Neural-network predictions (not calculations):

We ran ML-r2SCAN+rVV10 with HSE06 band edges on InP(100) [F$\bar{4}$3m] with a KH(100) [Fm$\bar{3}$m] overlayer and found that its valence offset (film less substrate) is -1.80 eV.
When Na$_{2}$Te(110) [Fm$\bar{3}$m] with a SrTiO$_{3}$(110) [Pm$\bar{3}$m] overlayer is calculated with ML-r2SCAN+rVV10 with HSE06 band edges, the valence offset (film less substrate) is -1.77 eV.
We ran ML-r2SCAN+rVV10 with HSE06 band edges on ZnTe(111)B [F$\bar{4}$3m] with a B(10$\bar{1}$1) [R$\bar{3}$m] overlayer and found that its valence offset (film less substrate) is 0.55 eV.
When Au$_{2}$O$_{3}$(010) [Fdd2] with a Sr$_{3}$BiN(100) [Pm$\bar{3}$m] overlayer is calculated with ML-r2SCAN+rVV10 with HSE06 band edges, the valence offset (film less substrate) is 1.35 eV.
When P21/c Sr2B2O5(001) on F-43m ScNiSb(110) is calculated with ML-r2SCAN+rVV10 with HSE06 band edges, the valence offset (film less substrate) is -4.46 eV.
When BAs(111)B [F$\bar{4}$3m] with a BaTiO$_{3}$(100) [P4mm] overlayer is calculated with ML-r2SCAN+rVV10 with HSE06 band edges, the valence offset (film less substrate) is -2.93 eV.
We ran ML-r2SCAN+rVV10 with HSE06 band edges on SrTiO$_{3}$(100) [Pm$\bar{3}$m] with a Rb$_{2}$P$_{3}$(011) [Fmmm] overlayer and found that its valence offset (film less substrate) is 2.89 eV.
When ZnRh$_{2}$O$_{4}$(100) [Fd$\bar{3}$m] with a K$_{2}$Se(110) [Fm$\bar{3}$m] overlayer is calculated with ML-r2SCAN+rVV10 with HSE06 band edges, the valence offset (film less substrate) is -0.14 eV.
When Si$_{3}$N$_{4}$(0001) [P6$_{3}$/m] with an Al$_{4}$C$_{3}$(0001) [R$\bar{3}$m] overlayer is calculated with ML-r2SCAN+rVV10 with HSE06 band edges, the valence offset (film less substrate) is 0.31 eV.
When LiOH(001) [P4/nmm] with a LiF(100) [Fm$\bar{3}$m] overlayer is calculated with ML-r2SCAN+rVV10 with HSE06 band edges, the valence offset (film less substrate) is -2.33 eV.
We ran ML-r2SCAN+rVV10 with HSE06 band edges on La$_{2}$TiO$_{5}$(100) [Pnma] with a Li$_{2}$S(111) [Fm$\bar{3}$m] overlayer and found that its valence offset (film less substrate) is 1.23 eV.
We ran ML-r2SCAN+rVV10 with HSE06 band edges on CuInSe$_{2}$(110) [I$\bar{4}$2d] with an Al$_{2}$O$_{3}$(100) [C2/m] overlayer and found that its valence offset (film less substrate) is -2.58 eV.
We ran ML-r2SCAN+rVV10 with HSE06 band edges on PrOI(001) [P4/nmm] with a NaCl(100) [Fm$\bar{3}$m] overlayer (remark: 4f levels left out) and found that its valence offset (film less substrate) is -0.83 eV.
When Hf$_{2}$N$_{2}$S(0001) [P$\bar{3}$m1] with a CdS(100) [F$\bar{4}$3m] overlayer is calculated with ML-r2SCAN+rVV10 with HSE06 band edges, the valence offset (film less substrate) is -0.66 eV.
We ran ML-r2SCAN+rVV10 with HSE06 band edges on AlPO$_{4}$(0001) [P3$_{1}$21] with a Bi$_{2}$S$_{3}$(100) [Pnma] overlayer and found that its valence offset (film less substrate) is 2.15 eV.
We ran ML-r2SCAN+rVV10 with HSE06 band edges on CuInSe$_{2}$(103) [I$\bar{4}$2d] with a RbIO$_{3}$(11$\bar{2}$0) [R3m] overlayer and found that its valence offset (film less substrate) is -2.37 eV.
We ran ML-r2SCAN+rVV10 with HSE06 band edges on AlNbO$_{4}$(110) [C2/m] with a Gd$_{3}$BiO$_{3}$(100) [C2/m] overlayer (remark: 4f levels left out) and found that its valence offset (film less substrate) is 5.00 eV.
We ran ML-r2SCAN+rVV10 with HSE06 band edges on LaAlO$_{3}$(110) [Pm$\bar{3}$m] with a Bi$_{2}$TeO$_{6}$(110) [Cmce] overlayer and found that its valence offset (film less substrate) is -0.23 eV.
When PbS(111) [Fm$\bar{3}$m] with a MoSe$_{2}$(0001) [P6$_{3}$/mmc] overlayer is calculated with ML-r2SCAN+rVV10 with HSE06 band edges, the valence offset (film less substrate) is -1.02 eV.
When PbSe(100) [Fm$\bar{3}$m] with a LaAlO$_{3}$(110) [Pm$\bar{3}$m] overlayer is calculated with ML-r2SCAN+rVV10 with HSE06 band edges, the valence offset (film less substrate) is -2.83 eV.
When P4/nmm SrTiN2(001) on P-3m1 SrZn2P2(10-11), fit 2 is calculated with ML-r2SCAN+rVV10 with HSE06 band edges, the valence offset (film less substrate) is -0.93 eV.
When SiO$_{2}$(001) [P4$_{1}$2$_{1}$2] with a MgV$_{2}$O$_{6}$(10$\bar{1}$) [C2/m] overlayer is calculated with ML-r2SCAN+rVV10 with HSE06 band edges, the valence offset (film less substrate) is 0.54 eV.
When CuAlTe$_{2}$(110) [I$\bar{4}$2d] with a Na$_{2}$PtO$_{2}$(011) [Immm] overlayer is calculated with ML-r2SCAN+rVV10 with HSE06 band edges, the valence offset (film less substrate) is 0.01 eV.
We ran ML-r2SCAN+rVV10 with HSE06 band edges on SiC$_{2}$N$_{4}$(110) [Pn$\bar{3}$m] with a SnO(001) [P4/nmm] overlayer and found that its valence offset (film less substrate) is 2.60 eV.